Pd2Ga on top of InAlP2(110) by ML-r2SCAN => interface energy 0.7 J/m²
Eu on AlN(000-1) by ML-r2SCAN with HSE06 band edges (remark: this method failed a lab check) => electron barrier 2.7 eV
ZrSc3Mo12N21 in I4/m by ML-r2SCAN => phonon-limited resistivity at 300 K 129 μΩ cm
MgIr2Zn3 in Cmmm, (001) surface by ML-r2SCAN+rVV10 => work function 4.4 eV
(11-20)-oriented Ba3NiSe5 surface in P6_3/mcm by ML-r2SCAN => surface energy 0.4 J/m²
amorphous Fe-P-B-Sc (8 at.% P, 7 at.% B and 4 at.% Sc, balance Fe) by ML-r2SCAN (remark: a learned potential made the glass; the modulus is about 15% above a fully relaxed glass's) => Young's modulus 141 GPa
Ca2Mg4Zn12GaPt6 in R-3m by ML-r2SCAN => estimated band gap 0.0 eV
FeZr31N32 in Pm-3m by ML-r2SCAN => estimated band gap 0.0 eV